ML-r²SCAN+rVV10 gives amorphous As29Te58Se13 (remark: a learned potential made the glass) a Young's modulus of 18.4 GPa. ML-r²SCAN+rVV10 predicts that melt-quenched amorphous 89TeO₂-11PbO (mol%) (remark: a learned potential made the glass) has a Young's modulus of 40.8 GPa. ML-r²SCAN+rVV10 predicts that amorphous Al76Zr24 oxynitride with 41% N (remark: a learned potential made the glass) has a Young's modulus of 171 GPa. ML-r2SCAN meta-GGA predicts that a-Fe₄₃P₃₅Nb₂₂ (remark: a learned potential made the glass; the modulus is about 15% above a fully relaxed glass's) has a Young's modulus of 159 GPa.